formula; space group; functional; bulk modulus [GPa]
tetragonal Ca5Pt4Au; P4/mmm, No. 123; ML-r2SCAN; 74